According to ML-r2SCAN+U, Mn2H2Se2O7 (space group Pbcn) has an energy of the lowest non-ferromagnetic order relative to the ferromagnetic state of -8 meV per magnetic atom. According to ML-r2SCAN+U+rVV10, Sc2MoO5 (space group P-1) has an energy of the lowest non-ferromagnetic order relative to the ferromagnetic state of -5 meV per magnetic atom.